amorphous Ag39Co11Te41Se9 (at.%) | ML-r2SCAN with HSE06's shift (remark: a learned potential made the glass; this method failed a lab check) | estimated Tauc-plot optical bandgap 0.8 eV
tetragonal AgAuF4 (110)/orthorhombic KCuO2 (010) junction | ML-r2SCAN+rVV10 with HSE06 band edges | band offset VBM(AgAuF4) − VBM(KCuO2) -0.2 eV
fcc Cu, dilute Ge solute | ML-r2SCAN meta-GGA | solution energy referenced to the solute's elemental chemical potential 0.1 eV
WRaO3 (I4/mcm, #140) | ML-r2SCAN+U | shear modulus 84 GPa
Pt2CuCaO6 (Cmmm, #65), vacancy on the oxygen sublattice | ML-HSE06 hybrid DFT (remark: further charges may be stable) | donor level (+/0) above E_v 0.5 eV
Mg2Ge3SbAs3N4 (Cmc21), temperature: 300 | ML-r2SCAN meta-GGA | Tr(κ_L)/3 of the isotopically pure material at room temperature (BTE, r2SCAN functional) 18 W/(m K)
HgCdTe2 (R3m), Cd and Hg on each other's sites, charge: 0 | ML-r2SCAN+rVV10 | formation energy of a pair of neighbouring anti-site defects 0.0 eV
ordered In0.875Ga0.125Sb (F-43m, #216) | ML-r2SCAN+rVV10 | shear modulus 23 GPa
ordered In0.75Ga0.25N (Cm, #8), vacancy on the gallium sublattice | ML-HSE06 hybrid DFT (remark: further charges may be stable) | donor level (+/0) above E_v 1.0 eV
AlGaZnTe3Se (P1, #1) | ML-DD-r2SCANH with spin-orbit coupling | estimated bandgap 2.2 eV
Al2O3/crystalline WPtC2 interface | ML-r2SCAN meta-GGA (remark: a learned potential made the glass) | W_sep (unrelaxed) 1.2 J m-2
La4Cs5Si4O16F (I-4, #82) | ML-r2SCAN meta-GGA | static dielectric constant 13
ZnRh4Sr2Ge3 (P-4m2, #115) | ML-r2SCAN meta-GGA | Drude plasma frequency 3.7 eV
CuAl2 in contact with Ge (001) | ML-r2SCAN meta-GGA | interfacial energy per unit area (γ_int) 0.9 J m-2
Th2Mg2P5C3N2 (R-3), at 300 K | ML-r2SCAN meta-GGA | phonon thermal conductivity of the isotopically pure crystal 6 W/(m K)
fcc Pt (111)/Ba3BN3 (100) (P4/mmm) | ML-r2SCAN+rVV10 (remark: this method failed a lab check) | work of separation W_sep 1.8 J m-2